# Estimates from a network trained on simulations for materials that may not exist (not simulated directly)

With ML-r²SCAN+rVV10, we obtain for P4mm PbTiO3(100) on Fm-3m MgSe(100) (remark: this method failed a lab check) a W_sep of 1.10 J m⁻².

With ML-r²SCAN+rVV10, we obtain for C2/c BiVO4(11-1) on Fm-3m GeTe(100) (remark: this method failed a lab check) a W_sep of 0.48 J m⁻².

Calculations on a ZnGeN2(010)/AlPO4(0001) stack with ML-r²SCAN+rVV10 (remark: this method failed a lab check) yield a W_sep of 1.83 J m⁻².

Calculations on Cmce BaSiN2(010) on P21/c Ba2TiO4(10-1) with ML-r²SCAN+rVV10 (remark: this method failed a lab check) yield a W_sep of 0.77 J m⁻².

With ML-r²SCAN+rVV10, we obtain for a HfTe2(0001)/CdCN2(01-12) stack (remark: this method failed a lab check) a W_sep of 0.32 J m⁻².

Calculations on Fd-3m ZnFe2O4(100) on Cmc21 SrBi2Ta2O9(100) with ML-r²SCAN+rVV10 (remark: this method failed a lab check) yield a W_sep of 2.43 J m⁻².

Calculations on a trigonal SiO2(10-10)/CuGaSe2(110) stack, coincidence cell 3 with ML-r²SCAN+rVV10 (remark: this method failed a lab check) yield a W_sep of 1.61 J m⁻².

With ML-r²SCAN+rVV10, we obtain for Pm-3m LuMg(100) on Immm Rb2PtS2(001) (remark: this method failed a lab check) a W_sep of 0.46 J m⁻².